Machine-learning estimates, not calculations

Task: estimate the ML-estimated r2SCAN+rVV10 result for Ru(0001) on B-ended ReB2(0001) (rhenium diboride structure) (remark: this method has passed no lab check, and failed one on pairs that react).
Answer: interface separation energy 3.98 J m-2

Q: What does ML-estimated r2SCAN+rVV10 give for tetragonal Ca$_4$Bi$_2$O(001) covered by cubic ZnTe(110)?
A: The work of separation per unit area is 0.31 J m-2.

Task: estimate the ML-estimated r2SCAN+rVV10 result for P42/mnm MoO2(100) on Cmc21 Si2N2O(110) (remark: this method failed a lab check: work of separation).
Answer: work of separation per unit area 2.92 J m-2

Task: estimate the ML-estimated r2SCAN+rVV10 result for hexagonal ZrTe(10-11) covered by tetragonal Mo$_5$Si$_3$(100).
Answer: work of separation per unit area 3.09 J m-2

Q: What does ML-estimated r2SCAN+rVV10 give for P6/mmm YCo5(0001) on Fm-3m PbS(100) (remark: this method failed a lab check: work of separation)?
A: The work of separation per unit area is 2.03 J m-2.

Q: What does ML-estimated r2SCAN+rVV10 give for cubic Si(111) covered by tetragonal Ba$_2$OTe(001)?
A: The work of separation per unit area is 0.79 J m-2.

Task: estimate the ML-estimated r2SCAN+rVV10 result for Im-3m Na(100) on C2/m CuNbO3(110) (remark: this method failed a lab check: work of separation).
Answer: work of separation per unit area 1.17 J m-2

Task: estimate the ML-estimated r2SCAN+rVV10 result for cubic Li$_2$O(111) covered by orthorhombic SrZnO$_2$(100).
Answer: work of separation per unit area 0.86 J m-2

Q: What does ML-estimated r2SCAN+rVV10 give for cubic SmRh(110) covered by hexagonal Be(0001)?
A: The work of separation per unit area is 2.85 J m-2.

Task: estimate the ML-estimated r2SCAN+rVV10 result for orthorhombic LaOS(201) covered by hexagonal Tm(0001) (remark: this method failed a lab check: work of separation).
Answer: work of separation per unit area 2.89 J m-2

Q: What does ML-estimated r2SCAN+rVV10 give for cubic Ge(110) covered by cubic Mg$_2$Ge(111)?
A: The work of separation per unit area is 1.02 J m-2.

Q: What does ML-estimated r2SCAN+rVV10 give for orthorhombic CaTiO$_3$(010) covered by trigonal SnS$_2$(0001)?
A: The work of separation per unit area is 0.47 J m-2.

Task: estimate the ML-estimated r2SCAN+rVV10 result for Cmcm TiSi2(001) on P4/nmm InBi(001).
Answer: work of separation per unit area 0.78 J m-2

Task: estimate the ML-estimated r2SCAN+rVV10 result for tetragonal Zr$_5$Te$_4$(110) covered by tetragonal Y$_2$BiO$_2$(001).
Answer: work of separation per unit area 1.42 J m-2

Q: What does ML-estimated r2SCAN+rVV10 give for cubic LuPd(110) covered by tetragonal ZrSiS(001)?
A: The work of separation per unit area is 1.6 J m-2.

Task: estimate the ML-estimated r2SCAN+rVV10 result for TiSi$_2$(001) (Fddd) covered by monoclinic MoO$_2$(010).
Answer: work of separation per unit area 2.31 J m-2

Q: What does ML-estimated r2SCAN+rVV10 give for cubic ThGe(100) covered by hexagonal MoP(10-11)?
A: The work of separation per unit area is 3.17 J m-2.

Task: estimate the ML-estimated r2SCAN+rVV10 result for cubic MgS(100) covered by trigonal CaZn$_2$As$_2$(0001).
Answer: work of separation per unit area 0.62 J m-2

Q: What does ML-estimated r2SCAN+rVV10 give for orthorhombic Si$_2$N$_2$O(110) covered by orthorhombic InS(010)?
A: The work of separation per unit area is 1.36 J m-2.

Q: What does ML-estimated r2SCAN+rVV10 give for hexagonal Pr(0001) covered by cubic ScPt(110)?
A: The work of separation per unit area is 2.24 J m-2.

Q: What does ML-estimated r2SCAN+rVV10 give for hexagonal Al$_5$C$_3$N(0001) covered by cubic KH(100)?
A: The work of separation per unit area is 0.49 J m-2.

Task: estimate the ML-estimated r2SCAN+rVV10 result for cubic Ca$_3$PN(110) covered by hexagonal YSi$_2$(10-10) (remark: this method failed a lab check: work of separation).
Answer: work of separation per unit area 1.16 J m-2

Q: What does ML-estimated r2SCAN+rVV10 give for Fd-3m LuIr2(111) on Fd-3m LaNi2(111)?
A: The work of separation per unit area is 4.13 J m-2.

Task: estimate the ML-estimated r2SCAN+rVV10 result for monoclinic Ga$_2$Se$_3$(010) covered by tetragonal YSi$_2$(001) (remark: this method failed a lab check: work of separation).
Answer: work of separation per unit area 0.65 J m-2